A fitted model's guesses for real and hypothetical materials (not simulated directly):

ML-DFT-r2SCAN predicts that HfRhCuGa in #216 has an absorption of a small sphere in water (700 to 1350 nm) of 7.07 μm²/μm³.
ML-DFT-r2SCAN gives LaCu$_{5}$Zn$_{7}$ in #44 an absorption of a small sphere in water (700 to 1350 nm) of 3.03 μm²/μm³.
ML-r2SCAN+rVV10 gives B$_{5}$Sb$_{4}$Se in #12 an absorption of a small sphere in water (700 to 1350 nm) of 4.94 μm²/μm³.
ML-DFT-r2SCAN predicts that Zr$_{2}$Ru$_{3}$Sn$_{2}$ in #12 has an absorption of a small sphere in water (700 to 1350 nm) of 3.79 μm²/μm³.
ML-r2SCAN+rVV10 gives Y6BiGa2As3 in C2/m an absorption of a small sphere in water (700 to 1350 nm) of 7.79 μm²/μm³.
ML-DFT-r2SCAN gives dicerium tritelluride (Ce$_{2}$Te$_{3}$) in #62 an absorption of a small sphere in water (700 to 1350 nm) of 2.11 μm²/μm³.
ML-DFT-r2SCAN gives Nd3Sr13B2 in P6/mmm an absorption of a small sphere in water (700 to 1350 nm) of 8.47 μm²/μm³.
ML-DFT-r2SCAN predicts that Ca2MgCu6 in P-3m1 has an absorption of a small sphere in water (700 to 1350 nm) of 2.75 μm²/μm³.
ML-DFT-r2SCAN predicts that NbPd9Sn2 in P4/mmm has an absorption of a small sphere in water (700 to 1350 nm) of 2.80 μm²/μm³.
ML-r2SCAN+rVV10 predicts that Y$_{2}$Te in #139 has an absorption of a small sphere in water (700 to 1350 nm) of 7.85 μm²/μm³.
ML-DFT-r2SCAN gives Mg$_{2}$NiIr$_{3}$Sn$_{4}$ in #115 an absorption of a small sphere in water (700 to 1350 nm) of 5.19 μm²/μm³.
ML-DFT-r2SCAN predicts that La$_{6}$ZnNi$_{3}$Pd$_{3}$Pb$_{4}$ in #14 has an absorption of a small sphere in water (700 to 1350 nm) of 5.66 μm²/μm³.
ML-DFT-r2SCAN predicts that CaHf$_{2}$Au$_{4}$Al in #166 has an absorption of a small sphere in water (700 to 1350 nm) of 4.96 μm²/μm³.
ML-DFT-r2SCAN predicts that CaCu$_{5}$In$_{7}$ in #44 has an absorption of a small sphere in water (700 to 1350 nm) of 2.76 μm²/μm³.
ML-DFT-r2SCAN predicts that Pd$_{2}$PtAg$_{5}$ in #10 has an absorption of a small sphere in water (700 to 1350 nm) of 5.29 μm²/μm³.
ML-DFT-r2SCAN gives NiCoB in #216 an absorption of a small sphere in water (700 to 1350 nm) of 4.33 μm²/μm³.